Surrogate-model predictions

Formula	System	Functional	Result
baddeleyite-type HfO2	N substituting for O next to a missing Hf atom	estimated HSE06	pair binding energy (N_O(+1) + v_Hf(0) → N_O–v_Hf(+1)) 5.13 eV
wurtzite AlN	complex of one C atom in place of a host Al atom and the As-on-N substitution at nearest-neighbour separation	ML-estimated HSE06	binding energy (positive if they attract) (between neutral defects) 2.31 eV